Machine-learning estimates, not calculations

monoclinic HfO2, defect pair of an O monovacancy and an interstitial Cr atom
functional: ML-predicted hybrid DFT (HSE06)
binding energy (positive if they attract) (v_O(+1) + Cr_i(+1) → v_O–Cr_i(+2)): 1.05 eV

h-BN (P63/mmc), defect pair of Ge on the B site and W on the B site
functional: surrogate hybrid DFT (HSE06)
binding energy (positive if they attract) (Ge_B(-1) + W_B(0) → Ge_B–W_B(-1)): 1.07 eV

wurtzite GaN (P63mc), defect pair of a N antisite on the Ga site and Ta on the Ga site
functional: ML-estimated hybrid DFT (HSE06)
binding energy (positive if they attract) (between neutral defects): 2.23 eV

tetragonal SnO, defect pair of an O monovacancy and an interstitial Fe atom
functional: surrogate hybrid DFT (HSE06)
binding energy (positive if they attract) (v_O(0) + Fe_i(+2) → v_O–Fe_i(+2)): 1.03 eV

C (Fd-3m), vacancy of C next to interstitial Cl
functional: ML-predicted hybrid DFT (HSE06)
binding energy (positive if they attract) (v_C(-1) + Cl_i(-1) → v_C–Cl_i(-2)): 6.95 eV

monoclinic ordered Hf0.5Zr0.5O2 (Pc), defect pair of Cd on the Zr site and Sr on the Hf site, chemically ordered alloy
functional: estimated hybrid DFT (HSE06)
binding energy (positive if they attract) (Cd_Zr(-2) + Sr_Hf(0) → Cd_Zr–Sr_Hf(-2)): 0.78 eV

β-SiC, defect pair of Al on the Si site and Cl on the C site
functional: ML-estimated hybrid DFT (HSE06)
binding energy (positive if they attract) (Al_Si(-1) + Cl_C(+2) → Al_Si–Cl_C(+1)): 1.69 eV

ZB InP, defect pair of B on the In site and C on the P site
functional: ML-hybrid DFT (HSE06)
binding energy (positive if they attract) (between neutral defects): -0.23 eV

α-Al2O3, defect pair of Ba on the Al site and an O interstitial
functional: estimated hybrid DFT (HSE06)
binding energy (positive if they attract) (Fermi level at mid-gap): 0.91 eV

wurtzite AlN, defect pair of Sn on the Al site and an interstitial Na atom
functional: surrogate hybrid DFT (HSE06)
binding energy (positive if they attract) (Fermi level at the valence band's top): -0.5 eV

α-quartz SiO2 (P3221), Hf on Si's site next to Sr on Si's site
functional: surrogate hybrid DFT (HSE06)
binding energy (positive if they attract) (Hf_Si(0) + Sr_Si(+2) → Hf_Si–Sr_Si(+2)): 0.74 eV

2H-MoS2 (P63/mmc), Be on Mo's site next to Sn on Mo's site
functional: ML-predicted hybrid DFT (HSE06)
binding energy (positive if they attract) (Fermi level at mid-gap): 0.32 eV

zinc-blende GaAs (F-43m), defect pair of a Ga antisite on the As site and Li on the Ga site
functional: surrogate hybrid DFT (HSE06)
binding energy (positive if they attract) (Ga_As(0) + Li_Ga(-2) → Ga_As–Li_Ga(-2)): 0.52 eV

MgO (Fm-3m), Zr on Mg's site next to interstitial H
functional: surrogate hybrid DFT (HSE06)
binding energy (positive if they attract) (between neutral defects): 2.84 eV

wurtzite ZnO, defect pair of Fe on the Zn site and Sn on the Zn site
functional: surrogate hybrid DFT (HSE06)
binding energy (positive if they attract) (Fe_Zn(0) + Sn_Zn(+1) → Fe_Zn–Sn_Zn(+1)): 0.14 eV

α-quartz GeO2, defect pair of Hf on the Ge site and Ni on the Ge site
functional: ML-predicted hybrid DFT (HSE06)
binding energy (positive if they attract) (Fermi level at mid-gap): 0.32 eV

2H-WS2 (P63/mmc), F on S's site next to Se on S's site
functional: surrogate hybrid DFT (HSE06)
binding energy (positive if they attract) (Fermi level at the valence band's top): 0.05 eV

Si-I, defect pair of a substitutional O atom and a substitutional Sb atom
functional: ML-predicted hybrid DFT (HSE06)
binding energy (positive if they attract) (between neutral defects): 1.58 eV

wurtzite BeO (P63mc), S on O's site next to interstitial H
functional: surrogate hybrid DFT (HSE06)
binding energy (positive if they attract) (S_O(0) + H_i(+1) → S_O–H_i(+1)): 0.78 eV

monoclinic ZrO2, defect pair of Sn on the Zr site and Ti on the Zr site
functional: ML-estimated hybrid DFT (HSE06)
binding energy (positive if they attract) (Sn_Zr(-2) + Ti_Zr(-1) → Sn_Zr–Ti_Zr(-3)): -0.14 eV

orthorhombic Si2N2O (Cmc21), defect pair of Cd on the Si site and P on the Si site
functional: ML-estimated hybrid DFT (HSE06)
binding energy (positive if they attract) (Fermi level at mid-gap): 1.86 eV

cubic In2O3, defect pair of I on the O site and Si on the O site
functional: estimated hybrid DFT (HSE06)
binding energy (positive if they attract) (between neutral defects): 1.06 eV

beta-Si3N4 (P63/m), Fe on Si's site next to Ge on Si's site
functional: surrogate hybrid DFT (HSE06)
binding energy (positive if they attract) (Fe_Si(-1) + Ge_Si(0) → Fe_Si–Ge_Si(-1)): -0.03 eV

A-La2O3, defect pair of C on the O site and a La monovacancy
functional: surrogate hybrid DFT (HSE06)
binding energy (positive if they attract) (Fermi level at the conduction band's bottom): -0.99 eV